Estimates, from a fitted model

Columns: ML-estimated Young's modulus [gigapascals]; ML-estimated thermal conductivity [W/(m K)]; ML-estimated bulk modulus [GPa]
MnPNO<sub>4</sub> | 81, 2.7, 64
Pd-Ir compound Pd<sub>0.97</sub>Ir<sub>0.03</sub> | 137, 60, 195
HfMnGe<sub>2</sub> (hafnium manganese germanide) | 176, 6.0, 131
Ca<sub>4</sub>TiAs<sub>4</sub> (calcium titanium arsenide) (P-1, triclinic) | 70, 1.9, 49.4
Sr<sub>8</sub>B<sub>2</sub>LiN<sub>8</sub> | 67, 2.1, 68
MgFe2Hg2Se5 | 45.0, 0.9, 45.7
Ti1.108Fe0.9776Ru0.2444Sb | 155, 6.6, 128
Pd-Rh compound Pd<sub>0.11</sub>Rh<sub>0.89</sub> | 321, 120, 253
Li<sub>2</sub>S<sub>0.95</sub>Se<sub>0.05</sub> | 75, 8, 40.0
SrMnSO | 76, 2.6, 64
V-Rh-Ni compound VRhNi | 271, 29, 215
Cr-Pd compound CrPd | 208, 39, 159
Ca<sub>1.8</sub>Sr<sub>0.2</sub>I<sub>2</sub>O | 32.5, 1.5, 24.7
Hg<sub>3</sub>As<sub>2</sub> (mercury arsenide) | 38.8, 2.3, 42.9
CdIn<sub>0.1</sub>Al<sub>1.9</sub>S<sub>4</sub> (cadmium indium aluminum sulfide) | 58, 2.1, 44.8
Zn6Sn5 (C2/c) | 72, 30, 57
I2NiB2 | 44.2, 4.5, 30.5
Nb<sub>0.71</sub>Mo<sub>0.29</sub>C (niobium molybdenum carbide) | 480, 34, 308
CrSiRh2 | 257, 14, 222
Nb<sub>0.2</sub>Hf<sub>0.8</sub>C<sub>0.964</sub> (niobium hafnium carbide) | 470, 32, 250
HfPtWC<sub>3</sub> (hafnium platinum tungsten carbide) | 313, 13, 291
Hf<sub>0.41</sub>V<sub>0.59</sub>C (hafnium vanadium carbide) | 442, 17, 254
Hf-Ni-Sn compound Hf<sub>0.52</sub>Ni<sub>2</sub>Sn<sub>2.48</sub> | 146, 20, 122
Ta<sub>4</sub>TiC<sub>3</sub> (tantalum titanium carbide) | 392, 35, 273